Ca9Sm2Al4Ga9Ge12 in Cm
functional: ML-r²SCAN
B0: 59 GPa

ThCu2Ge2 in C2/m, copper–germanium anti-site defect pair, charge: 0
functional: ML-r²SCAN
energy cost of swapping two nearby atoms: 1.21 eV

Ca2LaMoO6 in P21/c
functional: ML-r2SCAN+U
static dielectric constant ε0: 35.8

La3AsSe6 in Cmc2_1, arsenic-on-lanthanum antisite defect
functional: ML-r2SCAN+rVV10 with HSE06 band edges
remark: further charges may be stable
(1+/0) CTL above the VBM: 0.31 eV

CuBa24As7Se48 in P1
functional: ML-r2SCAN+rVV10
B0: 32.0 GPa

film of tetragonal Cu2ZnGeS4 (001) on M-GdNbO4 (110)
functional: ML-r2SCAN+rVV10 with HSE06 band edges
remark: 4f levels left out
VBO (Cu2ZnGeS4 − GdNbO4): 2.09 eV

Mg2Ta2Nb3Ir in Pnma
functional: ML-r²SCAN
heat of formation: -0.13 eV atom⁻¹

Y3Ga/Al2O3, with 4.5 O/nm² at the interface
functional: ML-r²SCAN
remark: a learned potential made the glass; this method failed a lab check
gate electrode EWF: 3.26 eV

Se-Ge-Te-Si-Ga glass (21 at.% Ge, 13 at.% Te, 9 at.% Si and 4 at.% Ga, balance Se)
functional: ML-r2SCAN+D3
remark: a learned potential made the glass
energy of formation: -0.22 eV atom⁻¹

Ta (110) contact to monolayer ZrSe2
functional: ML-r2SCAN+rVV10 with HSE06 band edges
remark: this method failed a lab check
Schottky barrier height for electrons: 0.41 eV

R-3m CuRhO2(01-12) on Fd-3m ZnCr2O4(100)
functional: ML-r2SCAN+rVV10 with HSE06 band edges
VBO (CuRhO2 − ZnCr2O4): 1.03 eV

fcc molybdenum, isolated Au impurity
functional: ML-r²SCAN
heat of solution ΔH_sol from the pure element: 1.11 eV